ML-DFT (r2SCAN) gives Y6SeO12 (space group No. 148) an ion-clamped dielectric constant of 4.04. ML-DFT (r2SCAN) predicts that KCo2AgF7 (space group P-6) (remark: without LO-TO splitting) has a highest phonon wavenumber at q = 0 (without LO–TO splitting) of 491 cm^-1. ML-DFT (r2SCAN) predicts that the Ga–Mo antisite pair in Mo2GaN (space group No. 194) (charge: 0) has a formation energy of a close antisite pair of 2.00 eV. ML-DFT (r2SCAN) predicts that Mn5Nb5Si2Ge2B2 (space group No. 38) has a bulk modulus B of 167 GPa.